# Estimates from a network trained on simulations for possibly hypothetical materials

A (01-12) slab of Sr9Ca17PbO27 in R3m, rhombohedral was studied in ML-RPBE, where its RPBE-calculated nitrogen adsorption energy ΔE_N* equals 2.0 eV. The (01-12) surface of LiRhO2 in R-3m was studied in ML-RPBE, where its RPBE-calculated carbon adsorption energy ΔE_C* equals 2.8 eV. A (001) slab of ZrSn2Ge2 in I4/mmm, tetragonal was studied in ML-RPBE, where its RPBE-calculated nitrogen adsorption energy ΔE_N* equals 0.7 eV. A (011) slab of RhSn in Pnma, orthorhombic was studied in an ML model of the study of adsorption in HSE06+D4 (starting from r2SCAN's structures), where its ΔE_ads(CO) at the HSE06-D4 level equals -1.7 eV. Within ML-RPBE, the (111) surface of Au2ZnAl in P21 is found to have a RPBE-calculated oxygen adsorption energy ΔE_O* of -0.6 eV. The (100) surface of Cu2Au5Zn2 in C2/m was studied in ML-RPBE, where its RPBE-calculated oxygen adsorption energy ΔE_O* equals 1.6 eV. Within ML-RPBE, the (100) surface of SrZr2Fe3Ni4Pt3 in I4/mcm is found to have an E_ads of OOH (RPBE) of 1.9 eV. A (110) slab of NaLiTa4Te3 in Cmcm, orthorhombic was studied in ML-DFT-r2SCAN, where its r²SCAN adsorption energy of H equals 0.0 eV.